Estimated by a model fitted to DFT

According to surrogate r2SCAN+rVV10, I4/mmm In(110) on P212121 KAs(001) (remark: this method failed a lab check: work of separation) has a work of separation (WoS) of 0.5 J/m^2.
At the surrogate r2SCAN+rVV10 level, cubic LiZn(111) with a pyrochlore Bi2Ir2O7(111) overlayer shows a work of separation (WoS) of 2.4 J/m^2.
At the surrogate r2SCAN+rVV10 level, double perovskite Ca3WO6(010) with an orthorhombic SrSnO3(001) overlayer shows a work of separation (WoS) of 2.8 J/m^2.
According to surrogate r2SCAN+rVV10, Fm-3m PrH2(111) on P63mc CdBr2(0001) (remark: this method failed a lab check: work of separation) has a work of separation (WoS) of 0.5 J/m^2.
At the surrogate r2SCAN+rVV10 level, P4/mmm Sr2Nb5O9(001) on Pnma Ru4Si3(001) shows a work of separation (WoS) of 2 J/m^2.
At the surrogate r2SCAN+rVV10 level, cubic Laves phase HfMo2(110) with a CrB-type NiB(010) overlayer shows a work of separation (WoS) of 4.3 J/m^2.
At the surrogate r2SCAN+rVV10 level, hexagonal NbB2(11-20) with an orthorhombic Pt2Ge3(001) overlayer shows a work of separation (WoS) of 2.8 J/m^2.
At the surrogate r2SCAN+rVV10 level, hexagonal Pm(0001) with a B2 TiRe(100) overlayer shows a work of separation (WoS) of 3.7 J/m^2.
According to surrogate r2SCAN+rVV10, trigonal Pd3P2S8(0001) with a rhombohedral Sb2TeSe2(0001) overlayer has a work of separation (WoS) of 0.2 J/m^2.
According to surrogate r2SCAN+rVV10, I4/mmm TiAl3(101) on Fm-3m Cs2PtCl6(110) (remark: this method failed a lab check: work of separation) has a work of separation (WoS) of 1.4 J/m^2.
At the surrogate r2SCAN+rVV10 level, Rh(111) deposited on MgB-terminated MgB2(10−14) (remark: this method has passed no lab check, and failed one on pairs that react) shows an interfacial cleavage energy of 3.8 J/m^2.
At the surrogate r2SCAN+rVV10 level, Fm-3m Rh(100) on C2/m ZnV2O6(201) (remark: this method failed a lab check: work of separation) shows a work of separation (WoS) of 1.7 J/m^2.
At the surrogate r2SCAN+rVV10 level, rock-salt PaN(100) with a monoclinic TaAs2(20-1) overlayer shows a work of separation (WoS) of 2.6 J/m^2.
According to surrogate r2SCAN+rVV10, Pm-3m SrMg(100) on Pnma LaAsTe(101) (remark: this method failed a lab check: work of separation) has a work of separation (WoS) of 1.3 J/m^2.
At the surrogate r2SCAN+rVV10 level, cubic Li2Se(110) with a cubic Laves phase HfMo2(110) overlayer (remark: this method failed a lab check: work of separation) shows a work of separation (WoS) of 1.6 J/m^2.
According to surrogate r2SCAN+rVV10, Re(0001) deposited on Li-terminated LiAlO2(101) (remark: this method failed a lab check: a work of adhesion's change between two substrates) has an interfacial cleavage energy of 0.7 J/m^2.
According to surrogate r2SCAN+rVV10, Pd(001) on MoB(112) (α-MoB structure) (remark: this method has passed no lab check, and failed one on pairs that react) has an interfacial cleavage energy of 4.1 J/m^2.
At the surrogate r2SCAN+rVV10 level, fluorite-type HgF2(110) with a B2 TiRe(110) overlayer (remark: this method failed a lab check: work of separation) shows a work of separation (WoS) of 4.3 J/m^2.
At the surrogate r2SCAN+rVV10 level, α-CdP2(100) with a fcc Co(111) overlayer (remark: this method failed a lab check: work of separation) shows a work of separation (WoS) of 1.7 J/m^2.
According to surrogate r2SCAN+rVV10, anti-ThCr2Si2-type La2BiO2(101) with a hexagonal WC(10-11) overlayer has a work of separation (WoS) of 1.9 J/m^2.
According to surrogate r2SCAN+rVV10, rhombohedral HgIn(10-14) with a tetragonal WSi2(101) overlayer has a work of separation (WoS) of 1.7 J/m^2.
At the surrogate r2SCAN+rVV10 level, Rh(111) deposited on La-terminated La2SiO5(010) (remark: this method failed a lab check: a work of adhesion's change between two substrates) shows an interfacial cleavage energy of 1.2 J/m^2.
At the surrogate r2SCAN+rVV10 level, rhombohedral InBO3(10-14) with a δ-Ni2Si(001) overlayer (remark: this method failed a lab check: work of separation) shows a work of separation (WoS) of 1.6 J/m^2.
According to surrogate r2SCAN+rVV10, P-3m1 Sc2C(0001) on I-42m Cu2CdGeSe4(001) (remark: this method failed a lab check: work of separation) has a work of separation (WoS) of 2.5 J/m^2.
At the surrogate r2SCAN+rVV10 level, orthorhombic PtSi(101) with a FeB-type ZrGe(010) overlayer shows a work of separation (WoS) of 2.6 J/m^2.
According to surrogate r2SCAN+rVV10, monoclinic BiSe2(100) with a hexagonal NbB2(10-11) overlayer (remark: this method failed a lab check: work of separation) has a work of separation (WoS) of 1.4 J/m^2.
At the surrogate r2SCAN+rVV10 level, P4/nmm BiOF(001) on Fd-3m Si(110) shows a work of separation (WoS) of 1 J/m^2.
At the surrogate r2SCAN+rVV10 level, cubic ScAl3(100) with a hcp Tl(0001) overlayer shows a work of separation (WoS) of 1.3 J/m^2.
According to surrogate r2SCAN+rVV10, P6/mmm TaB2(0001) on P63/mmc Lu(10-11) has a work of separation (WoS) of 4.9 J/m^2.
At the surrogate r2SCAN+rVV10 level, Pbam Ti9Se2(100) on P3221 SiO2(10-10) (remark: this method failed a lab check: work of separation) shows a work of separation (WoS) of 3.4 J/m^2.
At the surrogate r2SCAN+rVV10 level, orthorhombic NiGe(001) with a monoclinic Pd5B2(100) overlayer shows a work of separation (WoS) of 3.1 J/m^2.
According to surrogate r2SCAN+rVV10, L10 MnPt(001) with a cubic CoAl(110) overlayer has a work of separation (WoS) of 4.1 J/m^2.